Compound & Space group & Functional & Remark & Result \\
\hline
I-42m Cu2HgGeS4(110) on Ibam SiS2(010) & - & ML-r2SCAN+rVV10 with HSE06 band edges & - & valence band step from the substrate to the film 1.38 eV \\
RuB2 on AlP (001) & - & ML-r2SCAN & - & interfacial energy per unit area (γ_int) 1.56 J m⁻² \\
Sc5U3Bi3Se2O19 & P-31c & ML-r2SCAN & without LO-TO splitting & maximum zone-center phonon frequency (no LO-TO splitting) 729 cm⁻¹ \\
hexagonal Mg3In4Ag6Sn2Pd & P-6 & ML-r2SCAN & - & heat of formation -0.14 eV per atom \\
trigonal Pt3Cr2Mo4 & P-3m1 & ML-r2SCAN & - & G-modulus 91 GPa \\
rhombohedral MnAlTc(PO4)3 & R3c & ML-r2SCAN+U & - & CBM effective mass 22.7 m₀ \\
orthorhombic Zr2Zn3Ga & Fmmm & ML-r2SCAN & - & predicted VBM–CBM gap 0.00 eV \\
cubic ScY3C & Pm-3m & ML-r2SCAN & - & heat of formation -0.16 eV per atom \\